Machine-learning estimates for possibly hypothetical materials.

[ML-r2SCAN+rVV10] Fd-3m Gd2Ti2O7(110) on Pn-3m Ag2O(110) (remark: this method failed a lab check): work of separation = 1.11 J/m²
[ML-r2SCAN+rVV10] Ag(100) grown on ZrSi2(021) (remark: this method failed a lab check): work of separation = 2.12 J/m²
[ML-r2SCAN+rVV10] P63mc ZnO(0001)A on R-3c AlF3(10-14), fit 2 (remark: this method failed a lab check): work of separation = 1.70 J/m²
[ML-r2SCAN+rVV10] P-6m2 WN(0001) on P21/c MoO2(010) (remark: this method failed a lab check): work of separation = 4.01 J/m²
[ML-r2SCAN+rVV10] V3B4(001) grown on Li2Se(111) (remark: this method failed a lab check): work of separation = 0.96 J/m²
[ML-r2SCAN+rVV10] P3221 CaIr2P2(10-10) on Cmc21 Ca3Ti2O7(100) (remark: this method failed a lab check): work of separation = 1.38 J/m²
[ML-r2SCAN+rVV10] Mg(10-11) grown on InP(110) (remark: this method failed a lab check): work of separation = 1.18 J/m²
[ML-r2SCAN+rVV10] InGaAs2(112) [zincblende (110)] grown on AgAlS2(101) (remark: this method failed a lab check): work of separation = 0.71 J/m²
[ML-r2SCAN+rVV10] Cu3Al(100) grown on Nb3Pt(111) (remark: this method failed a lab check): work of separation = 3.65 J/m²
[ML-r2SCAN+rVV10] ZnO(0001)A grown on Xe(111) (remark: this method failed a lab check): work of separation = 0.26 J/m²
[ML-r2SCAN+rVV10] Tm(10-10) grown on BaHCl(001) (remark: this method failed a lab check): work of separation = 0.59 J/m²
[ML-r2SCAN+rVV10] Cs2Se3(110) grown on TiS2(0001) (remark: this method failed a lab check): work of separation = 0.33 J/m²
[ML-r2SCAN+rVV10] cubic LaAlO3(110) grown on Cu2CdSiS4(010) (remark: this method failed a lab check): work of separation = 0.73 J/m²
[ML-r2SCAN+rVV10] YB6(110) grown on LaTaO4(001), fit 2 (remark: this method failed a lab check): work of separation = 1.73 J/m²
[ML-r2SCAN+rVV10] Ag2BaSnSe4(001) grown on ZrPtGe(001) (remark: this method failed a lab check): work of separation = 1.67 J/m²
[ML-r2SCAN+rVV10] Nb2AlC(0001) grown on BiFeO3(11-20) (remark: this method failed a lab check): work of separation = 4.09 J/m²
[ML-r2SCAN+rVV10] Y2C(10-14) grown on SrTiO3(110) (remark: this method failed a lab check): work of separation = 1.86 J/m²
[ML-r2SCAN+rVV10] Li3TaO4(001) grown on Ni3Sn4(001) (remark: this method failed a lab check): work of separation = 0.91 J/m²
[ML-r2SCAN+rVV10] Se(10-10) grown on trigonal La2O3(0001) (remark: this method failed a lab check): work of separation = 0.38 J/m²
[ML-r2SCAN+rVV10] TiTe2(0001) grown on LaScO3(100) (remark: this method failed a lab check): work of separation = 0.36 J/m²
[ML-r2SCAN+rVV10] VNi3(001) grown on InP(110) (remark: this method failed a lab check): work of separation = 3.04 J/m²
[ML-r2SCAN+rVV10] R-3m RbSmO2(0001) on Pm-3m KZnF3(100) (remark: this method failed a lab check): work of separation = 0.37 J/m²
[ML-r2SCAN+rVV10] Pt(111) grown on CaZn2As2(0001) (remark: this method failed a lab check): work of separation = 2.11 J/m²
[ML-r2SCAN+rVV10] CaF2(110) grown on ZnSnP2(101) (remark: this method failed a lab check): work of separation = 0.43 J/m²